Learned estimates of DFT results for known or invented materials (not calculations).

compound; functional; Ec − EF at the interface [eV]
CuZn(110)/CaTiO3(100) stack; ML-r2SCAN+rVV10 with HSE06 band edges; 0.22
Ru(0001)/SrMoO4(001) stack; ML-r2SCAN+rVV10 with HSE06 band edges; 1.05
NiAl(110)/CaZrO3(001) stack; ML-r2SCAN+rVV10 with HSE06 band edges; 1.70
V(110)/Ta3N5(110) stack; ML-r2SCAN+rVV10 with HSE06 band edges; 0.24
Pt(111)/diamond-type C(111) stack; ML-r2SCAN+rVV10 with HSE06 band edges; 3.94
Sn(100)/Hf-terminated SrHfO3(101) stack; ML-r2SCAN+rVV10 with HSE06 band edges; 2.40
Os(0001)/BaWO4(101) stack; ML-r2SCAN+rVV10 with HSE06 band edges; 2.52
Fe(110)/Sr-terminated SrHfO3(010) stack; ML-r2SCAN+rVV10 with HSE06 band edges; 1.94
Ir(111)/Mg-terminated KMgF3(001) stack; ML-r2SCAN+rVV10 with HSE06 band edges; 5.43
W(110)/bixbyite-type In2O3(110) stack; ML-r2SCAN+rVV10 with HSE06 band edges; -0.57
Al3Sc(111) on NaCl(001) (rock salt structure); ML-r2SCAN+rVV10 with HSE06 band edges; 2.80
TiAl(101)/CaO(110) stack; ML-r2SCAN+rVV10 with HSE06 band edges; 1.32